Machine-learning estimates, not calculations

Crystal; Symmetry; System; Theory; Remark; (+1/0) level measured from the valence band maximum [eV]
zinc-blende GaP; F-43m; Fe occupying one Ga site as a nearest neighbour of interstitial H; estimated HSE06; shallow levels aren't counted; 0.08